{"formula": "R-3m CdCl2(0001) on I4/mmm Sr4As2O(101)", "xc": "ML-r²SCAN+rVV10 with HSE06 band edges", "electron barrier from the substrate into the film [eV]": -1.28}
{"formula": "tetragonal Th2N2Te (102)/cubic ZnTe (111)B interface", "xc": "ML-r²SCAN+rVV10 with HSE06 band edges", "electron barrier from the substrate into the film [eV]": 0.01}